# Values estimated by a neural network for known or invented materials (not simulated directly)

RbV(PO4)2 (space group P21/m), at 300 K | ML-DFT (r2SCAN) | four-phonon percentage of the total scattering rate of heat-carrying phonons 17.2
SrHf7Ni2Sb9 (space group P4/m) | ML-DFT (r2SCAN) | Debye temp. 238 K
BaTeO2(SO4) (space group P-421m, tetragonal) | ML-DFT (r2SCAN) | ΔHf (incl. SOC) -1.85 eV/atom
Na2SrPo3S (space group C2221, orthorhombic) | ML-r2SCAN+rVV10 | predicted minimum direct band gap 0.53 eV